Surrogate-model predictions for real and hypothetical materials (not first-principles results).

According to an ML model of a learned potential, a-Ge16As14Sb7Te63 has a ρ of 5.4 g/cm^3.
At the ML-r2SCAN level, a-Al2O3 with an Al3Ir overlayer (remark: a learned potential made the glass; this method failed a lab check) shows an effective work function of the metal on the dielectric of 3.7 eV.
According to ML-r2SCAN, P in the Al matrix (T = 900 K) has a grain-boundary segregation free energy ΔG_seg of -0.6 eV.
At the ML-r2SCAN+rVV10 with HSE06 band edges level, CuAu(101) on LaScO3(001) (orthorhombic perovskite structure) shows a Schottky barrier Φ_n of 2.9 eV.